Surrogate-model predictions

| Crystal | Symmetry | System | Theory | Remark | Result |
|---|---|---|---|---|---|
| 4H-SiC | - | O replacing a C atom paired with a K interstitial | estimated HSE06 | shallow levels aren't counted | +2/+1 level below the conduction band minimum 1.72 eV |
| monoclinic HfO2 | P21/c | substitutional Be on the Hf sublattice paired with Fe at a Hf site | surrogate HSE06 | shallow levels aren't counted | -1/-2 transition level relative to the CBM (downward) 3.95 eV |
| monoclinic ZrO2 | - | Ag on Zr's site next to P on Zr's site | ML-predicted HSE06 | shallow levels aren't counted | depth of the -2/-4 level below the CBM 0.56 eV |